A fitted model's guesses for possibly hypothetical materials (not simulated directly):

ML-r2SCAN+D3 predicts that glassy Se-Ge-Si (31 at.% Ge and 11 at.% Si, balance Se) (remark: a learned potential made the glass) has a predicted bandgap without tail states of 1.78 eV. ML-HSE gives glassy S-Si-Ga (18 at.% Si and 3 at.% Ga, balance S) (remark: a learned potential made the glass) a predicted bandgap without tail states of 3.33 eV. ML-r²SCAN gives glassy lanthanum aluminum silicon oxide (La0.58Al0.3Si0.12O1.56) (remark: a learned potential made the glass) a predicted energy gap including band tails of 4.17 eV. ML-HSE predicts that glassy Se-Ga (34 at.% Ga, balance Se) (remark: a learned potential made the glass) has a predicted bandgap without tail states of 2.26 eV. ML-HSE predicts that glassy Si-Y-O (cation ratio Si:Y = 85:15) (remark: a learned potential made the glass) has a predicted energy gap including band tails of 6.03 eV. ML-r²SCAN predicts that amorphous As52Y32Ti16 oxide (remark: a learned potential made the glass) has a predicted energy gap including band tails of 3.28 eV. ML-r²SCAN gives amorphous Sb68Al32 oxynitride with 8% N (remark: a learned potential made the glass) a predicted energy gap including band tails of 2.48 eV. ML-HSE predicts that glassy TiScON (28.8 at.% Ti, 7.2 at.% Sc, 55 at.% O and 9 at.% N) (remark: a learned potential made the glass) has a predicted energy gap including band tails of 3.24 eV. ML-HSE gives amorphous Si85Sr15 oxynitride with 35% N (remark: a learned potential made the glass) a predicted energy gap including band tails of 4.34 eV. ML-HSE gives glassy Se-Si-Te (19 at.% Si and 14 at.% Te, balance Se) (remark: a learned potential made the glass) a predicted bandgap without tail states of 2.17 eV. ML-HSE predicts that glassy Sb-Se (49 at.% Se, balance Sb) (remark: a learned potential made the glass) has a predicted bandgap without tail states of 1.56 eV. ML-HSE predicts that glassy silicon aluminum yttrium oxide (Si0.61Al0.23Y0.16O1.805) (remark: a learned potential made the glass) has a predicted energy gap including band tails of 5.83 eV. ML-HSE predicts that amorphous Al65Si35 oxynitride with 5% N (remark: a learned potential made the glass) has a predicted energy gap including band tails of 4.93 eV. ML-HSE predicts that glassy Se-Sb-Ge-As (19 at.% Sb, 16 at.% Ge and 4 at.% As, balance Se) (remark: a learned potential made the glass) has a predicted bandgap without tail states of 2.17 eV. ML-r2SCAN+D3 gives amorphous Ge46Te34Se20 (remark: a learned potential made the glass) a predicted bandgap without tail states of 1.10 eV. ML-r2SCAN+D3 predicts that amorphous Si38Ge7S55 (remark: a learned potential made the glass) has a predicted bandgap without tail states of 2.37 eV.